Estimated by a model fitted to DFT

According to ML-r²SCAN+rVV10, R-3m RbNdSe2(0001) on P21/c Ba2Bi2O5(10-1) has a W_sep of 0.66 J/m².

At the ML-r²SCAN+rVV10 level, Mo2N(001) on MgGeAs2(001) (remark: this method failed a lab check: work of separation) shows a W_sep of 2.37 J/m².

According to ML-r²SCAN+rVV10, Ni3C(01-12) on trigonal SiO2(10-11) (remark: this method failed a lab check: work of separation) has a W_sep of 2.3 J/m².

According to ML-r²SCAN+rVV10, P63/mmc Lu(0001) on R-3m LiRhO2(10-14) (remark: this method failed a lab check: work of separation) has a W_sep of 4.56 J/m².

According to ML-r²SCAN+rVV10, Y2C(0001) on Y4C5(010) has a W_sep of 2.72 J/m².

According to ML-r²SCAN+rVV10, PtSe2(0001) on Ti3Al(0001) has a W_sep of 2.05 J/m².

According to ML-r²SCAN+rVV10, CrB4(101) on ScPt(111) has a W_sep of 2.83 J/m².

According to ML-r²SCAN+rVV10, NiSi(001) on Ni3Ge(110) has a W_sep of 4.27 J/m².

At the ML-r²SCAN+rVV10 level, Pa(101) on SrMg2As2(0001) (remark: this method failed a lab check: work of separation) shows a W_sep of 1.72 J/m².

According to ML-r²SCAN+rVV10, LaZn(100) on SiTe2(01-11) has a W_sep of 2.46 J/m².

According to ML-r²SCAN+rVV10, P42/nmc HfO2(101) on P-3m1 Ge2Sb2Te5(0001) has a W_sep of 0.38 J/m².

At the ML-r²SCAN+rVV10 level, NaF(100) on PrOI(001) shows a W_sep of 0.17 J/m².